Estimated by a model fitted to DFT

Pm-3m PrB6(111) on R-3m B6P(0001) | ML-predicted r²SCAN+rVV10 (remark: this method failed a lab check: work of separation) | work of separation: 3 J/m²
Im-3m Li(110) on P-31c Ti3O(10-10) | ML-predicted r²SCAN+rVV10 | work of separation: 1.79 J/m²
CsAu(110) covered by BaAgSb(10-10) | ML-predicted r²SCAN+rVV10 | work of separation: 0.48 J/m²
Ima2 Ba2In2O5(100) on P63/mmc SrIn2P2(10-10) | ML-predicted r²SCAN+rVV10 | work of separation: 1 J/m²
ZnGa2O4(111) covered by Ag(111) | ML-predicted r²SCAN+rVV10 (remark: this method failed a lab check: work of separation) | work of separation: 1.82 J/m²
ThOSe(001) covered by InGaAs2(001) [zincblende (100)] | ML-predicted r²SCAN+rVV10 | work of separation: 0.74 J/m²
SiC(100) [F-43m] covered by Sc3InN(110) | ML-predicted r²SCAN+rVV10 (remark: this method failed a lab check: work of separation) | work of separation: 4.07 J/m²
PtIn2(110) covered by CoPt(101) | ML-predicted r²SCAN+rVV10 | work of separation: 2.75 J/m²